Estimates for ideal, clean interfaces

Fm-3m TiN(100) on Fd-3m LiGa(110) was studied in ML-predicted r2SCAN+rVV10, where its work of separation W_sep equals 1.2 J m⁻².
Within ML-predicted r2SCAN+rVV10, face-centered cubic Au (111) on cubic Ir (111) is found to have a work of separation W_sep of 3.1 J m⁻².
Within ML-predicted r2SCAN+rVV10, hexagonal CaIn2P2 (0001) on trigonal La2O3 (01-11) is found to have a work of separation W_sep of 1.3 J m⁻².
Within ML-predicted r2SCAN+rVV10, cubic K2Se (110) on cubic GaAs (100) is found to have a work of separation W_sep of 0.6 J m⁻².
Re(0001) on HfSi(210) (FeB structure) was studied in ML-predicted r2SCAN+rVV10 (remark: this method has passed no lab check, and failed one on pairs that react), where its work of separation W_sep equals 4.3 J m⁻².
Within ML-predicted r2SCAN+rVV10, hexagonal ZrB2 (11-20) on rhombohedral B13C2 (01-15) is found to have a work of separation W_sep of 3.7 J m⁻².
tetragonal Mo5Si3 (110) on trigonal SiO2 (01-11) was studied in ML-predicted r2SCAN+rVV10 (remark: this method failed a lab check: work of separation), where its work of separation W_sep equals 2.1 J m⁻².
Within ML-predicted r2SCAN+rVV10, I4/mcm Cr5B3(101) on Pnma Nb2C(100) is found to have a work of separation W_sep of 5.3 J m⁻².
Pnma Nb2C(100) on Pm-3m MgPd(110) was studied in ML-predicted r2SCAN+rVV10, where its work of separation W_sep equals 2.6 J m⁻².
Pm-3m ErMg(110) on Fm-3m Au(111) was studied in ML-predicted r2SCAN+rVV10, where its work of separation W_sep equals 3.2 J m⁻².
Cmmm BiTi8O7(010) on Pm-3m Ti3AlC(111) was studied in ML-predicted r2SCAN+rVV10, where its work of separation W_sep equals 2.7 J m⁻².
tetragonal Si3Ge (210) [diamond structure (310)] on orthorhombic BiInO3 (100) was studied in ML-predicted r2SCAN+rVV10, where its work of separation W_sep equals 1.9 J m⁻².